# ML estimates for known or invented materials (not calculations)

MnTi2Zr5O15 in P212121 by ML-DFT (r2SCAN) -> K0 183 GPa
Ni2FeV4Se11 in C2/m by ML-hybrid DFT (HSE06) -> estimated VBM–CBM gap 0.00 eV
PtNiF6 in R-3 by ML-r2SCAN+U -> elastic shear modulus 33.4 GPa
caesium tetrabromocadmate (Cs2CdBr4) in P-1 by ML-r2SCAN+rVV10 -> elastic shear modulus 4.63 GPa
BeTe(110)/BaMg2Sb2(0001) heterostructure, lattice match 2 by ML-r2SCAN+rVV10 with HSE06 band edges -> barrier height for holes going from BeTe to BaMg2Sb2 -0.83 eV
AlMgCaNaSi4O12 in C2 by ML-hybrid DFT (HSE06) (remark: without LO-TO splitting) -> highest phonon wavenumber at q = 0 (without LO–TO splitting) 1102 cm^-1
RuPS in P21/c, F_{S} center by ML-DD-RSH-CAM (remark: further charges may be stable) -> charge-state transition level (1+/0) referenced to the VBM 0.35 eV
metallic silver (Ag) in Im-3m, Sn as a dilute alloying solute by ML-DFT (r2SCAN) -> solution energy relative to the elemental solute 0.07 eV